Estimates, from a fitted model

We study Be0.9Zn0.1O, whose ML-estimated forbidden gap is 8.85 electronvolts.

We study TlBiP1.92As0.08S6, whose ML-estimated forbidden gap is 1.90 electronvolts.

We study Li2CuC2O6, whose ML-estimated forbidden gap is 3.18 electronvolts.

We study P63/mmc Cs2Ca3C3O9F2, whose ML-estimated forbidden gap is 6.94 electronvolts.

We study rhombohedral SmB4Ga3O12 (R32), whose ML-estimated forbidden gap is 5.99 electronvolts.

We study CoHgTe2, whose ML-estimated forbidden gap is 0.05 electronvolts.

We study K3Ga3Ge5.25Si1.75S20, whose ML-estimated forbidden gap is 3.58 electronvolts.

We study Tl1.2Rb0.8BiP2S7, whose ML-estimated forbidden gap is 1.99 electronvolts.

We study MgSn2(PO5)2, whose ML-estimated forbidden gap is 5.14 electronvolts.

We study Sr3Mn3V5BiO20, whose ML-estimated forbidden gap is 1.99 electronvolts.

We study Pr0.92Eu0.08ZnPO, whose ML-estimated forbidden gap is 1.78 electronvolts.

We study ZnSeO2.9S0.1, whose ML-estimated forbidden gap is 4.83 electronvolts.

We study Na2Mo3S3O16, whose ML-estimated forbidden gap is 4.37 electronvolts.

We study Li2.94K0.06Bi, whose ML-estimated forbidden gap is 0.73 electronvolts.

We study B0.3As0.7, whose ML-estimated forbidden gap is 0.50 electronvolts.

We study Rb0.15Cs2.85SnTe3, whose ML-estimated forbidden gap is 1.63 electronvolts.